Machine-learning estimates, not calculations

| Formula | Functional | Remark | Work of separation [J/m2] |
|---|---|---|---|
| Hf3Ge(100) [P42/n] on TaN(10-10) [P-6m2] | estimated r2SCAN+rVV10 | - | 3.48 |
| ZrPtGe(001) [Pnma] on HfRu(111) [Pm-3m] | estimated r2SCAN+rVV10 | - | 4.24 |
| Pnma Nb2C(100) on R-3m RbLuS2(10-11) | estimated r2SCAN+rVV10 | this method failed a lab check: work of separation | 1.34 |
| Ti6O(0001) [P-31c] on SrS2(001) [I4/mcm] | estimated r2SCAN+rVV10 | this method failed a lab check: work of separation | 3.58 |
| SrN2O6(100) [Pa-3] on CaO2(001) [I4/mmm] | estimated r2SCAN+rVV10 | - | 0.35 |
| P6222 NbSi2(0001) on P63/mmc Nb4AlC3(0001) | estimated r2SCAN+rVV10 | - | 4.71 |
| RhTe(10-10) [P63/mmc] on Li(110) [Im-3m] | estimated r2SCAN+rVV10 | - | 1.9 |
| P63/mmc Ti(10-10) on C2/m CoGe(001) | estimated r2SCAN+rVV10 | - | 5 |
| CrSi2(10-10) [P6222] on Ba2ZrO4(001) [I4/mmm] | estimated r2SCAN+rVV10 | - | 1.86 |
| Pm-3m ErMg(100) on I4/mmm Ba4Sb2O(001) | estimated r2SCAN+rVV10 | this method failed a lab check: work of separation | 1.1 |
| Pt3Sn(111)/rock salt-structured SrO(001) stack | estimated r2SCAN+rVV10 | this method failed a lab check: a work of adhesion's change between two substrates | 1.05 |
| P42/n Nb3Si(110) on Pm-3m YbHg(110) | estimated r2SCAN+rVV10 | - | 2.6 |
| MgSb2O6(100) [P42/mnm] on Ba2ZnAs2(010) [Ibam] | estimated r2SCAN+rVV10 | - | 1.17 |
| Ge4As2Te7(0001) [R-3m] on CsBr(110) [Pm-3m] | estimated r2SCAN+rVV10 | - | 0.23 |
| HoHg(100) [Pm-3m] on TaSe3(001) [P21/m] | estimated r2SCAN+rVV10 | - | 2.6 |
| Pt(100) [Fm-3m] on TaB2(0001) [P6/mmm] | estimated r2SCAN+rVV10 | - | 6.71 |